Estimated by a model fitted to DFT

ML-estimated HSE06 predicts that interstitial F next to interstitial N in monoclinic HfO2 (P21/c) (remark: shallow levels aren't counted) has a transition level ε(+1/0) measured from the VBM of 2.24 eV. ML-predicted HSE06 gives the Y-Ni pair (Y_Zr–Ni_i) in m-zirconium(IV) oxide (remark: shallow levels aren't counted) a transition level ε(+1/0) measured from the VBM of 2.39 eV. ML-HSE06 gives the Sb-Na pair (Sb_Si–Na_i) in α-quartz silicon(IV) oxide (P3221) (remark: shallow levels aren't counted) a transition level ε(0/-2) measured from the VBM of 7.08 eV. ML-HSE06 predicts that Be on Si's site next to Pd on Si's site in 4H-SiC (P63mc) (remark: shallow levels aren't counted) has a transition level ε(+1/0) measured from the VBM of 0.14 eV. ML-estimated HSE06 gives the Ge-vacancy pair (Ge_Si–V_Si) in HfSiO4 (hafnium(IV) silicate) (I41/amd) (remark: shallow levels aren't counted) a transition level ε(0/-1) measured from the VBM of 2.31 eV. ML-predicted HSE06 predicts that the Br-vacancy pair (Br_O–V_In) in bixbyite diindium trioxide (Ia-3) (remark: shallow levels aren't counted) has a transition level ε(+1/0) measured from the VBM of 1.66 eV. ML-predicted HSE06 predicts that P on Sc's site next to a vacancy of Sc in cubic Sc2O3 (Ia-3) (remark: shallow levels aren't counted) has a transition level ε(+2/-1) measured from the VBM of 1.44 eV. ML-estimated HSE06 gives the Cd-Cr pair (Cd_Ga–Cr_i) in GaN (gallium mononitride) (remark: shallow levels aren't counted) a transition level ε(+2/+1) measured from the VBM of 1.14 eV. ML-predicted HSE06 gives the As-vacancy pair (As_S–V_S) in 2H-moly disulfide (P63/mmc) (remark: shallow levels aren't counted) a transition level ε(0/-1) measured from the VBM of 0.47 eV. ML-predicted HSE06 predicts that the Ta-Zn pair (Ta_Be–Zn_Be) in bromellite (beryllium monoxide) (remark: shallow levels aren't counted) has a transition level ε(+1/0) measured from the VBM of 6.99 eV. estimated HSE06 gives the K-Si pair (K_Al–Si_Al) in AlN (aluminium nitride) (remark: shallow levels aren't counted) a transition level ε(+1/0) measured from the VBM of 1.21 eV. ML-estimated HSE06 predicts that Mg on Al's site next to Ni on Al's site in α-Al2O3 (R-3c) (remark: shallow levels aren't counted) has a transition level ε(0/-1) measured from the VBM of 1.54 eV. surrogate HSE06 predicts that the In-Mg pair (In_Ca–Mg_Ca) in fluorite calcium difluoride (remark: shallow levels aren't counted) has a transition level ε(+1/-1) measured from the VBM of 7.64 eV. surrogate HSE06 predicts that the Cl-Li pair (Cl_i–Li_i) in Si (elemental silicon) (remark: shallow levels aren't counted) has a transition level ε(+2/+1) measured from the VBM of 0.67 eV. ML-HSE06 predicts that the Hf-H pair (Hf_W–H_i) in 2H-tungsten(IV) sulfide (P63/mmc) (remark: shallow levels aren't counted) has a transition level ε(0/-1) measured from the VBM of 0.06 eV. estimated HSE06 gives the Mo-C pair (Mo_Ga–C_i) in beta-gallium sesquioxide (C2/m) (remark: shallow levels aren't counted) a transition level ε(+4/+3) measured from the VBM of 1.41 eV. ML-estimated HSE06 predicts that Ga on C's site next to interstitial C in C (Fd-3m) (remark: shallow levels aren't counted) has a transition level ε(-1/-2) measured from the VBM of 4.3 eV. ML-estimated HSE06 gives the Si-Sn pair (Si_La–Sn_La) in hexagonal lanthanum sesquioxide (remark: shallow levels aren't counted) a transition level ε(+2/0) measured from the VBM of 3.51 eV. ML-HSE06 predicts that the As-Na pair (As_O–Na_Zr) in HfZrO4 (hafnium zirconate) (Pc) (compositionally ordered alloy) (remark: shallow levels aren't counted) has a transition level ε(0/-2) measured from the VBM of 2.88 eV. estimated HSE06 gives the Cd-O pair (Cd_Si–O_N) in β-trisilicon tetranitride (P63/m) (remark: shallow levels aren't counted) a transition level ε(-1/-3) measured from the VBM of 5.38 eV. ML-estimated HSE06 predicts that the As-Sn pair (As_Ga–Sn_Ga) in GaAs (gallium monoarsenide) (remark: shallow levels aren't counted) has a transition level ε(+3/+2) measured from the VBM of 0.16 eV. ML-estimated HSE06 gives the Al-Sc pair (Al_W–Sc_W) in 2H-tungsten(IV) selenide (remark: shallow levels aren't counted) a transition level ε(0/-1) measured from the VBM of 0.35 eV. ML-estimated HSE06 gives the F-In pair (F_P–In_Ga) in GaP (gallium monophosphide) (remark: shallow levels aren't counted) a transition level ε(0/-2) measured from the VBM of 1.93 eV. ML-estimated HSE06 gives the Ge-Fe pair (Ge_Al–Fe_i) in rhombohedral perovskite lanthanum aluminium oxide (remark: shallow levels aren't counted) a transition level ε(+4/+3) measured from the VBM of 1.22 eV.